{"formula": "La3Bi2Ge3", "sg": "Cmcm", "xc": "ML-r²SCAN", "reflectance at 450 nm [%]": 49}
{"formula": "Sb9As4P3", "sg": "Pmm2", "xc": "ML-r²SCAN+rVV10", "reflectance at 450 nm [%]": 71}
{"formula": "YW2Mo8", "sg": "C2/m", "xc": "ML-r²SCAN", "reflectance at 450 nm [%]": 59}
{"formula": "Sr4Ir2In3", "sg": "C2/m", "xc": "ML-r²SCAN", "reflectance at 450 nm [%]": 43}
{"formula": "La3Mo2Ge7", "sg": "Cmmm", "xc": "ML-r²SCAN", "reflectance at 450 nm [%]": 51}
{"formula": "Y2AuGa5", "sg": "I4mm", "xc": "ML-r²SCAN", "reflectance at 450 nm [%]": 65}
{"formula": "Bi4SbS3", "sg": "P6_3/mmc", "xc": "ML-r²SCAN", "reflectance at 450 nm [%]": 57}
{"formula": "Sr3Ti10Al3IrRh2Au2", "sg": "Cm", "xc": "ML-r²SCAN", "reflectance at 450 nm [%]": 48}
{"formula": "YIr4Ni2Ga", "sg": "P4/mmm", "xc": "ML-r²SCAN", "reflectance at 450 nm [%]": 59}
{"formula": "Nb12IrAu3", "sg": "Pmmm", "xc": "ML-r²SCAN", "reflectance at 450 nm [%]": 63}
{"formula": "Zr6PdGe2", "sg": "P-62m", "xc": "ML-r²SCAN", "reflectance at 450 nm [%]": 49}
{"formula": "Zr4N2S", "sg": "R-3m", "xc": "ML-r²SCAN", "reflectance at 450 nm [%]": 48}